Predictions of a model fitted to DFT for real and hypothetical materials (not first-principles results):

At the ML-HSE06 level, a (102)-oriented barium nickel tungstate surface in P21/m (from the bulk band edges) shows an ionization potential of 5.76 eV.
At the ML-HSE06 level, the (31-1) surface of Ag3VO4 in C2/c (from the bulk band edges) shows an ionization potential of 6.28 eV.
At the ML-HSE06 level, a (10-1)-oriented C10H18Zn2N4O10 surface in P-1 (from the bulk band edges) shows an ionization potential of 7.26 eV.
According to ML-HSE06, a (0001)-oriented CMg2O2Sr2 surface in P63/mmc (from the bulk band edges) has an ionization potential of 3.02 eV.
According to ML-HSE06, the (110) surface of TlFe2Cl6 in C2/c (from the bulk band edges) has an ionization potential of 7.11 eV.
According to ML-HSE06, a (100)-oriented Mg2O4Th surface in P4/nmm (from the bulk band edges) has an ionization potential of 6.21 eV.
At the ML-HSE06 level, the (001) surface of YbBi2O4Cl in P4/mmm (from the bulk band edges) shows an ionization potential of 7.80 eV.
At the ML-r2SCAN+U level, a (100)-oriented La2MnNiO6 surface in P21/c (from the bulk band edges) shows an ionization potential of 5.71 eV.